These calculated values have been blurred a little, so none is exact.

We report the approximate r²SCAN activation energy of diffusion for v_Ta-mediated Mo_Ta diffusion in bcc Ta as 4.56 eV.
Modelling P on Te's site next to P on Te's site in ZnTe (F-43m) with approximate HSE06, one finds that the binding energy (positive if they attract) (between neutral defects) is 0.42 eV.
With approximate r²SCAN, the migration barrier (in all three dimensions) for Ta hopping between interstitial positions in diamond-cubic Si (net charge 0, unpaired electrons: 1) (remark: If the spin changes on the way, to 3 unpaired electrons, the barrier in r2SCAN could be as low as 2.43 eV; If the spin changes on the way, to 3 unpaired electrons, the barrier in HSE06 could be as low as 2.36 eV) is 2.68 eV.
In the approximate HSE06 description of v_N-mediated As_N diffusion in β-Si3N4 (singly positive), the migration barrier (along [0 0 1]) is about 4.96 eV.
For reference, the approximate r²SCAN+rVV10 with HSE06 band edges hole barrier from the lower sheet into the upper for 1L-HfSe3/1L-HfS3 (remark: this method failed a lab check: barrier for holes) is about -1.27 eV.
